{"formula": "TaRuIrPt", "sg": "Pmmm", "xc": "ML-r²SCAN", "shear modulus of elasticity [GPa]": 197}
{"formula": "Sc₂MnZnGa₆Ni₄", "sg": "P4/mmm, tetragonal", "xc": "ML-r²SCAN", "electron-phonon resistivity at 300 K [μΩ·cm]": 28.8}
{"formula": "Ge–As–Se glass (49 at.% Ge, 8 at.% As and 43 at.% Se)", "xc": "an ML model of a learned potential", "density [g/cm³]": 4.67}
{"formula": "film of Rh₂Ge on CdS(0001̄)", "xc": "ML-r²SCAN", "interface energy [J/m^2]": 0.96}
{"formula": "BaCo2V2Te8", "sg": "I41/acd", "case": "(001) surface, from the bulk band edges", "xc": "ML-HSE06", "E_vac − E_VBM [eV]": 4.86}
{"formula": "RbLi2(OH)3", "sg": "P21/m", "xc": "ML-r²SCAN", "bulk elastic modulus [GPa]": 31.5}
{"formula": "Ga2TaO3", "sg": "P2", "xc": "ML-r²SCAN", "shear modulus of elasticity [GPa]": 41.4}
{"formula": "CsNaZnSiTe₄", "sg": "C2/c, monoclinic", "case": "(110) surface", "xc": "ML-r²SCAN", "E_vac − E_VBM [eV]": 4.09}